Estimates, from a fitted model

ML-estimated band gap energy [eV]
SnCdSrSe4 (Fdd2) 2.07
Cr2HgBi0.08Se3.92 0.68
Mg2Co4Ni3As4O19 3.21
Cs2SeBr6 (P4/mnc) 2.20
BaCaBeWO6 3.62
Cd6S5F2 2.44
Zn0.3Hg0.7Se 0.47
Cd0.95Zn0.05Se 1.76